tetragonal AgInGeTe4 (I-4, no. 82) | ML-HSE06 | predicted electronic band gap: 1.28 eV
rhombohedral Ba3KSbO6 (R-3c, no. 167) | ML-r2SCAN (remark: without LO-TO splitting) | highest optical phonon frequency at Γ: 581 1/cm